Approximate values from a learned model for possibly hypothetical materials (not simulated directly)

[ML-r2SCAN] SbGeNbO6 (P1): unsigned hydrostatic piezo coefficient dh = 12.58 pC/N
[ML-r2SCAN] MnGeO4 (I41md): unsigned hydrostatic piezo coefficient dh = 0.02 pC/N
[ML-r2SCAN] BaInAlO4 (#5): unsigned hydrostatic piezo coefficient dh = 5.33 pC/N
[ML-r2SCAN] RhSi3P2 (#1): unsigned hydrostatic piezo coefficient dh = 0.57 pC/N
[ML-r2SCAN] Na9W3SbS16 (#81): unsigned hydrostatic piezo coefficient dh = 0.04 pC/N
[ML-r²SCAN+rVV10 and r²SCAN] HoLiTe2 (#113): unsigned hydrostatic piezo coefficient dh = 0.03 pC/N
[ML-r²SCAN+rVV10 and r²SCAN] SrLa2Te4 (I-42d): unsigned hydrostatic piezo coefficient dh = 0.02 pC/N
[ML-r2SCAN] SrSmGeN3 (#4): unsigned hydrostatic piezo coefficient dh = 3.14 pC/N